Predictions of a model fitted to DFT (not calculations)

monoclinic U5Sn3Rh5 (C2/c) by ML-r²SCAN -> formation energy -0.61 eV/atom